# Surrogate-model predictions for materials that may not exist

1. rhombohedral RbLuSe$_{2}$(10-11) deposited on cubic GaN(110): ML-r²SCAN+rVV10 (remark: this method failed a lab check) work of separation 0.59 J/m²
2. SrLaPtS3 [Cmmm]: ML-r2SCAN bulk modulus 64 GPa
3. trigonal MgBe$_{2}$N$_{2}$(0001) deposited on cubic CaS(100): ML-r²SCAN+rVV10 (remark: this method failed a lab check) work of separation 0.44 J/m²
4. Cs2CeY2S6 [C2/m]: ML-r²SCAN+rVV10 predicted band gap 1.47 eV
5. amorphous Zn55Si19Ga19In7 oxide: ML-r²SCAN+rVV10 (remark: a learned potential made the glass) density 4.85 g/cm³
6. Ir(111) on Si2N2O(110) (sinoite structure): ML-r²SCAN+rVV10 with HSE06 band edges electron barrier 4.56 eV
7. IrSn3 [Pm-3m], (100) surface: ML-r²SCAN+rVV10 surface energy 0.68 J/m²
8. amorphous Sm2O3 on Ge: ML-r²SCAN with hybrid band edges (remark: a learned potential made the glass; this method failed a lab check; 4f levels left out) electron barrier 2.30 eV
9. MgTa2Ru3 [P4/mmm], Ru and Ta on each other's sites, charge: 0: ML-r2SCAN energy to exchange two nearby atoms 2.30 eV
10. Pb$_{15}$Pd$_{16}$Al [Fm-3m, No. 225]: ML-r2SCAN shear modulus 18.7 GPa
11. NaLiCa2Mn2V4(PO4)6 [C2/m]: ML-r²SCAN+U energy of formation -2.67 eV per atom
12. Ba$_{2}$NiP$_{2}$O$_{8}$ [P2$_{1}$/c, No. 14]: ML-r²SCAN+U hole mass 17.8 m_e
13. yttrium silicon oxynitride glass (Y$_{0.53}$Si$_{0.47}$O$_{1.417}$N$_{0.212}$): ML-r2SCAN (remark: a learned potential made the glass) formation energy -3.15 eV/atom
14. a-SiO$_{2}$/a-HfO$_{2}$ (oxide layer: 50% Ag + 50% Y, 10.9×10¹⁴ cations/cm²): ML-r2SCAN (remark: a learned potential made the glass; this method failed a lab check; the HfO2 is largely crystalline) threshold shift -0.855 V
15. Se$_{0.39}$Sb$_{0.37}$Te$_{0.14}$Ge$_{0.1}$ glass: ML-r2SCAN (remark: a learned potential made the glass) static dielectric constant 29.3
16. Al$_{3}$Sc(111) deposited on Cu$_{2}$O(111): ML-r²SCAN+rVV10 with HSE06 band edges electron barrier 0.80 eV
17. SnAlSb$_{2}$O$_{9}$ [P1, No. 1]: ML-r2SCAN electronic permittivity by r2SCAN 4.45
18. Mo$_{3}$Pd [Pm-3m, No. 221], Pd–Mo antisite pair, charge: 0: ML-r2SCAN energy to exchange two nearby atoms 0.62 eV
19. U$_{3}$SrRb$_{4}$Se$_{9}$S$_{3}$ [P1, No. 1], Sr–U antisite pair, charge: 0: ML-r²SCAN+rVV10 energy to exchange two nearby atoms 1.44 eV
20. MoRh$_{3}$/AlAs(110): ML-r2SCAN interface energy 0.62 J/m²
21. RuS$_{6}$ [P4/m, No. 83]: ML-r2SCAN resistivity at 300 K 53 μΩ cm
22. Na$_{7}$CN$_{2}$ [P-3m1, No. 164], neutral N vacancy, N-rich: ML-r2SCAN defect formation energy 2.16 eV
23. C$_{8}$H$_{9}$BrN$_{2}$O [P2$_{1}$, No. 4]: ML-r²SCAN+rVV10 predicted band gap 3.37 eV
24. In$_{6}$Si$_{7}$Bi$_{2}$PbO$_{28}$ [P-1, No. 2]: ML-r2SCAN mean electron mass 1.20 electron masses
25. cadmium telluromolybdate [P-42$_{1}$m, No. 113]: ML-r²SCAN+D4 static permittivity 22.7
26. Al$_{3}$GaSn$_{2}$ [Cmmm, No. 65], (131) surface: ML-r2SCAN surface energy 0.49 J/m²
27. Sr2CdAlO3(PO4) [P21], (101) surface: ML-r2SCAN ionization potential 5.38 eV
28. SbClOF$_{8}$ [Pna2$_{1}$, No. 33]: ML-r²SCAN+rVV10 mean electron mass 11.9 electron masses
29. Ga$_{3}$Ru$_{2}$Lu$_{3}$ [Cmcm, No. 63]: ML-r2SCAN shear modulus 41.4 GPa
30. Pt$_{3}$Sn(111) deposited on LiCl(110): ML-r²SCAN+rVV10 with HSE06 band edges electron barrier 4.53 eV
31. NpTlRbBr$_{6}$ [P-31c, No. 163]: ML-r²SCAN+U predicted band gap 1.80 eV
32. Ni$_{5}$Co$_{3}$ [Cmmm, No. 65]: ML-r2SCAN (remark: without LO-TO splitting) top optical phonon 288 cm⁻¹